Ru₂Se₆Sn [Pa3̄], temperature: 300 by ML-r2SCAN meta-GGA -> directionally averaged lattice thermal conductivity κl at room temperature for a monoisotopic composition (Peierls–Boltzmann equation, r2SCAN) 6 W/m-K
a-Si₂₆Mg₁₂.₈O₅₃.₈N₇.₃ by ML-HSE06 hybrid DFT (remark: a learned potential made the glass) -> predicted Eg (with band tails) 4.7 eV
6H-Ba₃NdO₉Ru₂, missing O atom (v_O), in the growth that favours it most by ML-r2SCAN with HSE06 band edges (remark: further charges may be stable) -> formation energy for EF in the middle of the band gap 1.1 eV
hexagonal Tl(0001) on orthorhombic SiSe₂(010) by ML-r2SCAN+rVV10 (remark: this method failed a lab check) -> work of interfacial separation 0.3 J/m^2
amorphous Si41Y35Al24 oxide by ML-r2SCAN meta-GGA (remark: a learned potential made the glass) -> predicted Eg (with band tails) 4.6 eV
AlInSe₃ [C222], (010) surface plane, from the bulk band edges by ML-r2SCAN+rVV10 -> ionization potential (IP) 6.4 eV
HfSe3 [P21/m], (012) surface by ML-r2SCAN+rVV10 -> specific surface energy 0.4 J/m^2
Ag₂BiMnS₄ [Pmn2₁] by ML-r2SCAN, quasi-harmonic to first order -> αV/3 at room temperature (r2SCAN) 8 ×10⁻⁶ K⁻¹
scolecite (CaAl₂Si₃O₁₀·3H₂O) by ML-HSE06 hybrid DFT -> predicted band-gap energy 6.8 eV
CaIn₆Pb₅Pd₈Pt₂ [Amm2] by ML-r2SCAN meta-GGA -> plasma frequency ωp 4.1 eV
BiO₁₂Sb₇ [C2/m], interstitial Sb (Sbᵢ), in the growth that favours it most by ML-r2SCAN+rVV10 with HSE06 band edges (remark: further charges may be stable) -> formation energy for EF in the middle of the band gap 2.5 eV
F₇NbPb [P2₁/m] by ML-r2SCAN and HSE06 -> static dielectric constant κ 23
FeMnO₆Si₂ [C2/c] by ML-r2SCAN+U and HSE06 -> optical dielectric constant 3.1
cubic SrO(100) on top of cubic Si(111), coincidence cell 2 by ML-r2SCAN+rVV10 with HSE06 band edges -> VBM of SrO relative to Si -3.0 eV
WO₃(010) covered by Ir(001) by ML-r2SCAN+rVV10 with HSE06 band edges -> n-type SBH 0.1 eV
junction between KNbO₃ and KTaₓNb₁₋ₓO₃ (x = 0.5), strained to CaZrO₃ (001) by an ML model of a dielectric-dependent hybrid+SOC (remark: this method failed a lab check) -> CBM of KTa₀.₅Nb₀.₅O₃ relative to KNbO₃ 0.3 eV
amorphous Al53Sc31As16 oxide by an ML model of a learned potential -> dens. 3.4 g/cc
BaCa₃S₅Sn [I4mm], at 300 K by ML-r2SCAN+rVV10 -> κ_lat without phonon-isotope scattering 2.6 W/m-K
Ca₄Ge₈Ir₂Nb₃Rh₃ [R3̄m] by ML-r2SCAN meta-GGA -> bulk modulus K 120 GPa
trigonal Ta₂C(0001)/tetragonal SnO₂(100) contact by ML-r2SCAN+rVV10 with HSE06 band edges (remark: this method failed a lab check) -> n-type SBH -0.5 eV
monolayer MoTe2 on graphite by ML-r2SCAN+rVV10 -> ideal work of separation (unrelaxed) 0.3 J/m^2
tetragonal Ta₅Si₃(110) on tetragonal HgCdTe₂(100) [zincblende (110)] by ML-r2SCAN+rVV10 (remark: this method failed a lab check) -> work of interfacial separation 2.2 J/m^2
amorphous Si57Al43 oxynitride with 48% N by ML-r2SCAN+rVV10 (remark: a learned potential made the glass) -> dens. 2.9 g/cc
hafnium pyroarsenate (HfAs₂O₇) [P2₁], (101̄) surface plane by ML-r2SCAN meta-GGA -> ionization potential (IP) 8.4 eV
cubic Rb₃AuO(110) on top of tetragonal InGaP₂(112) [zincblende (110)] by ML-r2SCAN+rVV10 with HSE06 band edges -> VBM of Rb₃AuO relative to InGaP₂ 0.9 eV
HfGe2Te4 [R-3m] by ML-HSE06 hybrid DFT -> predicted band-gap energy 0.5 eV
C₁₆H₁₄N₂O [P2₁/m] by ML-HSE06 hybrid DFT -> predicted band-gap energy 3.4 eV
Na5Mg2FeF12 [P-1] by ML-r2SCANh -> enthalpy of formation -3.2 eV/atom
a-Si₂₃.₆Al₁₀.₄Zr₄.₆O₃₉.₉N₂₁.₅ by ML-r2SCAN+rVV10 (remark: a learned potential made the glass) -> E-modulus 143 GPa
ordered CsLaCd₁.₅Hg₁.₅Te₅ [R3m] by ML-r2SCAN and r2SCAN+rVV10 -> optical dielectric constant 7.9
P₃Pr₃Ru₂Tc [R3̄m], (112̄0) surface plane by ML-RPBE -> nitrogen adsorption energy calculated with the RPBE functional -0.9 eV
NNbRb₂S₃Sr [Pc] by ML-DD-RSH-CAM with spin-orbit coupling -> predicted band-gap energy 4.5 eV